Estimates, from a fitted model

Q: What is the ML-estimated bulk modulus K of Nb2 O7 Os2?
A: 262 GPa.
Q: What is the ML-estimated bulk modulus K of Er1 N2 Nd1 O6?
A: 104 GPa.
Q: What is the ML-estimated bulk modulus K of TbS0.202Se0.808O0.015 [Fm-3m, no. 225]?
A: 91 GPa.